Machine-learning estimates, not calculations

hexagonal Cr2AlC(0001) on a rhombohedral PdCoO2(0001) substrate was studied in ML-estimated r²SCAN+rVV10, where its work of separation equals 6.71 J/m².
Within ML-estimated r²SCAN+rVV10, the wurtzite-type ZnO(11−20)/Ag(001) interface (remark: this method failed a lab check: a work of adhesion's change between two substrates) is found to have a work of separation of 1.04 J/m².
P-6m2 ZrTe(10-10) on P-4m2 Si3Ge(110) [diamond structure (100)] was studied in ML-estimated r²SCAN+rVV10 (remark: this method failed a lab check: work of separation), where its work of separation equals 0.84 J/m².
hexagonal Ti(0001) on an orthorhombic CdP2(110) substrate was studied in ML-estimated r²SCAN+rVV10 (remark: this method failed a lab check: work of separation), where its work of separation equals 3.01 J/m².
Within ML-estimated r²SCAN+rVV10, the C-terminated ζ-Fe2N-type W2C(110)/Na(110) interface (remark: this method has passed no lab check, and failed one on pairs that react) is found to have a work of separation of 1.46 J/m².
Within ML-estimated r²SCAN+rVV10, rhombohedral CaPtF6(01-12) on a tetragonal LaOF(100) substrate is found to have a work of separation of 0.69 J/m².
hexagonal Ru(0001) on a tetragonal Mo5Si3(100) substrate was studied in ML-estimated r²SCAN+rVV10, where its work of separation equals 4.87 J/m².
Within ML-estimated r²SCAN+rVV10, cubic TaN(100) on an orthorhombic AuSn4(010) substrate is found to have a work of separation of 1.11 J/m².
tetragonal In(001) on a rhombohedral RbLuO2(10-14) substrate was studied in ML-estimated r²SCAN+rVV10 (remark: this method failed a lab check: work of separation), where its work of separation equals 0.57 J/m².
cubic Pt(100) on a cubic BeTe(111)B substrate was studied in ML-estimated r²SCAN+rVV10 (remark: this method failed a lab check: work of separation), where its work of separation equals 2.4 J/m².
Within ML-estimated r²SCAN+rVV10, Cc Cu2SnS3(010) on Cmm2 V2MoO8(010) is found to have a work of separation of 0.74 J/m².
Within ML-estimated r²SCAN+rVV10, cubic VRh3(100) on a cubic PdGa(100) substrate is found to have a work of separation of 3.54 J/m².
Within ML-estimated r²SCAN+rVV10, hexagonal Tm(0001) on a cubic Nb3Te(100) substrate is found to have a work of separation of 3.03 J/m².
Within ML-estimated r²SCAN+rVV10, cubic DyNiSb(100) on a cubic ZrCoBi(100) substrate is found to have a work of separation of 3.05 J/m².
Within ML-estimated r²SCAN+rVV10, cubic ZrN(100) on a cubic MgPd(100) substrate is found to have a work of separation of 3.12 J/m².
La(001) on SrHfO3(001) (orthorhombic perovskite structure) was studied in ML-estimated r²SCAN+rVV10 (remark: this method failed a lab check: a work of adhesion's change between two substrates), where its work of separation equals 1.43 J/m².